Neural-network predictions (not first-principles results)

Calculations on Co2Si on β-Ga2O3(001) with ML-r2SCAN with HSE06 band edges (remark: this method failed a lab check) yield a Schottky barrier height for electrons of 0.61 eV.
With ML-r²SCAN, we obtain for Ag2InF5 (Cmcm) (at 300 K) an isotopically pure lattice thermal conductivity of 0.90 W/m·K.
Calculations on tetragonal Hf4MgSiSb2 (I4/mcm) with ML-r2SCAN+rVV10 yield a bulk modulus B0 of 118 GPa.
With ML-HSE06 with spin-orbit coupling where it matters, averaged at 300 K, over all directions, we obtain for orthorhombic CsNdZnTe3 (Cmcm) a ⟨mh*⟩ (HSE06) of 0.44 m_e.